# Values estimated by a neural network for real and hypothetical materials

| Compound | Space group | Case | Theory | Surface energy [J/m2] |
|---|---|---|---|---|
| CaMg₄O₅ | Pmmn, No. 59 | (201) face | ML-r2SCAN+U+rVV10 | 1.1 |
| HgCd2BeTe4 | I-42m | (001) surface | ML-r2SCAN+rVV10 | 0.5 |
| BaGaO₅P | P2₁/c, No. 14 | (110) face | ML-r2SCAN | 0.7 |
| Cs2Ni2W3O12 | P213 | (100) surface | ML-r2SCAN | 0.5 |